Estimates, from a fitted model

# ML-estimated modulus of compression [GPa]; ML-estimated thermal conductivity λ [W/(m K)]; ML-estimated polycrystalline Young's modulus [GPa]; ML-estimated atomic volume [Å³]
Y2Al2C: 100, 15.2, 162, 19.3
CsSrHfF$_{7}$: 36, 1.01, 47.7, 17.1
CdSeO4: 63, 3.83, 71, 13.4
Tl$_{2}$Se$_{3}$: 22, 0.54, 23.7, 28
SrPPd: 80, 19.6, 96, 22
Nd$_{6}$ZnTe$_{2}$: 50, 2.86, 67, 30
GeO$_{3}$N: 24, 2.87, 41.7, 14.2
ZrBi2O5: 80, 1.65, 119, 14.5